ML-r²SCAN predicts that a (001)-oriented orthorhombic ZnGaAlGeAs₄ surface (Pmn2₁) has an ionization potential (IP) of 5.18 eV. ML-r²SCAN predicts that Mo in dilute solid solution in bcc chromium has an enthalpy of dissolution of the solute from its elemental form of 0.59 eV.